AgCoRhCl6 (space group P312), at 300 K | ML-r²SCAN+U | anharmonic phonon linewidth as a percentage of phonon frequency (weighted by heat capacity) 3.5
Fe5Ca3O11 (space group P21) | ML-r²SCAN+U | vibrational free energy at 200 K 53 meV/atom
Zn2Ir6Pd7Pt8W2 (space group P63mc) | ML-r2SCAN | mean ε2 over 800–2500 nm (interband only, no Drude term) 79
Na2CaC2O6 (space group P-1) | ML-r²SCAN+rVV10 | hole DOS effective mass 7 m₀